Estimates, from a fitted model

Columns: ML-estimated band gap [eV]; ML-estimated total thermal conductivity [W/(m K)]
Ga1.98Al0.02O3 = 4.97, 11
Pr9Bi5O5 = 0.21, 2.1
SrPrAuTe3 = 1.24, 0.8
NdBi3B4O12 (C2/c) = 3.33, 1.4
Rb10Zn4Si4S17 = 3.88, 0.8
K0.75Rb0.25YZnTe3 = 1.73, 0.9
RbGeZnSe3 = 2.29, 0.8
Ca2Sb2Se7 = 1.35, 0.79
InAg1.575Cu0.175Sb5.75Se11 = 0.90, 0.57
Ca3TeO6 = 4.21, 3.4
InCuSe0.13S1.87 = 1.42, 3.7
CI2 = 2.55, 2.9
AgCd2Al0.67In0.33S4 = 2.31, 1.0
Al4C0.9Ge2.1 = 0.98, 5.0
KTa0.04I0.96O3 = 3.78, 0.9
Li0.9ZnBH0.1O3 = 3.51, 3.3
Na2SnGe3O9 = 4.49, 3.4
Cs4Cu3Bi9Se17 = 0.45, 0.44
CeRbSe4 (P4/nbm, No. 125) = 1.57, 1.0
Zn3Sb2O8 = 3.44, 4.7
InAs0.26Sb0.74 = 0.13, 6.2
MnZnSe2 = 2.88, 3.8
KSrAsSe4 = 1.97, 0.9
CuGaP2Se6 = 1.74, 2.1